Machine-learning estimates, not calculations

| Crystal | Functional | Remark | Result |
|---|---|---|---|
| cubic ZrIr3(110) with a TaN(10-11) [P-62m] overlayer | ML-estimated r²SCAN+rVV10 | - | work of separation per unit area 4.11 J/m² |
| hexagonal ZnO(10-10) with a trigonal Cs2PtC2(11-20) overlayer | ML-estimated r²SCAN+rVV10 | - | work of separation per unit area 0.95 J/m² |
| CoAl(110) on LaAlO3(11−20) (rhombohedral perovskite structure) | ML-estimated r²SCAN+rVV10 | this method failed a lab check: a work of adhesion's change between two substrates | interface separation energy 1.33 J/m² |
| hexagonal MnTe(10-10) with a tetragonal Bi2O2Se(112) overlayer | ML-estimated r²SCAN+rVV10 | - | work of separation per unit area 0.46 J/m² |
| full-Heusler Co2MnSn(110) with a face-centered cubic Au(100) overlayer | ML-estimated r²SCAN+rVV10 | - | work of separation per unit area 2.81 J/m² |
| orthorhombic BaZnOS(011) with an anti-ThCr2Si2-type La2BiO2(101) overlayer | ML-estimated r²SCAN+rVV10 | this method failed a lab check: work of separation | work of separation per unit area 1.16 J/m² |
| Pm-3m FeNi3(111) on P-3m1 NiTe2(0001) | ML-estimated r²SCAN+rVV10 | - | work of separation per unit area 2.15 J/m² |
| B3 AlSb(111)A with a body-centered cubic Li(110) overlayer | ML-estimated r²SCAN+rVV10 | this method failed a lab check: work of separation | work of separation per unit area 1.36 J/m² |
| cubic VN(100) with a C11b TaNi2(001) overlayer | ML-estimated r²SCAN+rVV10 | - | work of separation per unit area 3.09 J/m² |
| P63/mcm Hf5Si3(0001) on P-3m1 NiTe2(0001) | ML-estimated r²SCAN+rVV10 | - | work of separation per unit area 2.52 J/m² |
| pyrite-type PtAs2(100) with a cubic InP(110) overlayer | ML-estimated r²SCAN+rVV10 | - | work of separation per unit area 1.45 J/m² |
| In(101) coating on valentinite-type Sb2O3(100) | ML-estimated r²SCAN+rVV10 | this method failed a lab check: a work of adhesion's change between two substrates | interface separation energy 0.23 J/m² |
| Zn(0001) coating on C49-type HfSi2(101) | ML-estimated r²SCAN+rVV10 | this method has passed no lab check, and failed one on pairs that react | interface separation energy 1.78 J/m² |
| I4/mmm Ba2ZrS4(001) on Fm-3m SrO(100) | ML-estimated r²SCAN+rVV10 | - | work of separation per unit area 0.57 J/m² |
| tetragonal Zn3P2(001) with a cotunnite-type BaH2(100) overlayer | ML-estimated r²SCAN+rVV10 | - | work of separation per unit area 1.03 J/m² |
| face-centered cubic Pt(100) with a face-centered cubic Pd(111) overlayer | ML-estimated r²SCAN+rVV10 | - | work of separation per unit area 3.84 J/m² |
| monoclinic Ba3P14(010) with a bct In(001) overlayer | ML-estimated r²SCAN+rVV10 | this method failed a lab check: work of separation | work of separation per unit area 0.51 J/m² |
| body-centered cubic Nb(110) with a cubic SrMg(100) overlayer | ML-estimated r²SCAN+rVV10 | - | work of separation per unit area 2.14 J/m² |
| face-centered cubic Th(100) with a B2 TmTl(110) overlayer | ML-estimated r²SCAN+rVV10 | - | work of separation per unit area 2.02 J/m² |
| tetragonal Cu2ZnGeSe4(101) with an orthorhombic Pd2B(110) overlayer | ML-estimated r²SCAN+rVV10 | this method failed a lab check: work of separation | work of separation per unit area 1.43 J/m² |
| Ir(001) coating on VSi-terminated A15-type V3Si(001) | ML-estimated r²SCAN+rVV10 | this method has passed no lab check, and failed one on pairs that react | interface separation energy 6.14 J/m² |
| cubic CdTe(111)A with an orthorhombic Ca2Ge(001) overlayer | ML-estimated r²SCAN+rVV10 | - | work of separation per unit area 1.17 J/m² |
| Fm-3m NaF(100) on C2/m In2Ge2O7(010) | ML-estimated r²SCAN+rVV10 | - | work of separation per unit area 0.79 J/m² |
| Ir(001) coating on C(110) (diamond type) | ML-estimated r²SCAN+rVV10 | this method failed its lab check | interface separation energy 4.91 J/m² |
| F-43m ZnSe(110) on P4/nmm SrTiN2(001) | ML-estimated r²SCAN+rVV10 | - | work of separation per unit area 0.61 J/m² |
| tetragonal SrGa4(103) with a body-centered cubic W(100) overlayer | ML-estimated r²SCAN+rVV10 | - | work of separation per unit area 3.34 J/m² |
| trigonal HfS2(0001) with a monoclinic ZrTe3(001) overlayer | ML-estimated r²SCAN+rVV10 | this method failed a lab check: work of separation | work of separation per unit area 0.26 J/m² |
| cubic ScPd3(110) with an orthorhombic CaAg(010) overlayer | ML-estimated r²SCAN+rVV10 | - | work of separation per unit area 2.89 J/m² |
| tetragonal PbTiO3(210) with a cubic Mg3NF3(100) overlayer | ML-estimated r²SCAN+rVV10 | - | work of separation per unit area 1.61 J/m² |
| rutile-type IrO2(110) with a tetragonal TaP(001) overlayer | ML-estimated r²SCAN+rVV10 | - | work of separation per unit area 5.8 J/m² |
| Pnma BiCuS2(001) on I-42d MgGeP2(001) | ML-estimated r²SCAN+rVV10 | - | work of separation per unit area 0.92 J/m² |
| I4/mmm Gd2BiO2(103) on P63/mmc Lu(0001) | ML-estimated r²SCAN+rVV10 | - | work of separation per unit area 2.38 J/m² |